Within ML-r²SCAN+U, orthorhombic manganese(III) fluoride [Pbam, No. 55] is found to have a hole mass of 1.90 m_e. Within ML-DFT (r2SCAN), monoclinic AlAs16Ca12Ga7 [C2/c, No. 15] is found to have a hole mass of 0.41 m_e.